Calculated results with some random noise added

HfZrO4 (space group Pc), nearest-neighbor pair of an extra, interstitial H atom and a Ta atom occupying a Hf site, an ordered alloy | approximate HSE06 | binding energy (positive if they attract) (between neutral defects) 2.42 eV